All values below are estimates from a machine-learned model of what the named method would give, not calculations or measurements. Some random noise has been added.

The value we adopt for the estimated HSE06 binding energy of Ge (Fd-3m) with the Pt_i defect sitting right next to Au occupying one Ge site (remark: all defects neutral) is 1.13 eV.
For Te occupying one O site and one Sr atom in place of a host Be atom on neighbouring sites in BeO (P63mc), we find the estimated HSE06 binding energy (drop in energy from two distant neutral defects to one neutral pair) to be -0.5 eV.
For TiN(001) (rock salt structure) coated with Cu(111), with a sheet density of 2.8e14 B atoms per cm² at the boundary (remark: not checked against measurements), the relaxed work of separation at the estimated r2SCAN level of theory is 2.11 J/m2.
For lithium niobate-type LiTaO3(11-20) coated with Sn(100), with Cl impurities at 7.4e14 cm⁻² at the boundary (remark: this method failed a lab check: a work of adhesion's change between two substrates), the relaxed separation work (lower of the values for leaving the impurity on the film or on the substrate) at the estimated r2SCAN+rVV10 level of theory is 1.0 J/m2.
The estimated r2SCAN data give the interfacial work of separation (both surfaces relaxed, impurity retained by the one that binds it more strongly) for the TiAl(101)/Al-ended V2AlC(0001) (211 MAX structure) interface with C at 2/3 monolayer coverage (remark: not checked against measurements) as 2.6 J/m2.
The estimated r2SCAN prediction for the dopant segregation energy (best interface site relative to the semiconductor interior, negative if the interface is preferred) of Be at a site normally held by Si placed at the MgY (relaxed from COD 1539461)-on-SiGe(001) interface (remark: an idealized interface) is -0.8 eV.
The association energy (energy released on pairing, with all species neutral) for Te at a site normally held by O directly beside interstitial Ta in rutile SnO2, according to estimated HSE06, is 0.57 eV.
The estimated HSE06 value of the neutral binding energy (referenced to the two isolated neutral defects, positive if pairing is favoured) for the first-neighbour pair formed by one Y atom in place of a host Si atom and Sc occupying one Si site in SiGe, ordered as zinc blende (the real alloy is random) is 1.66 eV.
As for Hf(0001) bonded to FeSi-type CoSi(001) with F at 6.3 atoms per nm² in between (remark: not checked against measurements), the relaxed work of separation (cost per unit area of detaching the film, with the impurity on the more favourable face) with estimated r2SCAN comes out at about 1.7 J/m2.
The estimated r2SCAN+rVV10 number for the relaxed separation energy per unit area of Ga2O3(100) (β-gallia structure) covered first with 12.8 atoms/nm² of F and then with Mo(110) (remark: this method failed a lab check: a work of adhesion's change between two substrates) is 0.9 J/m².
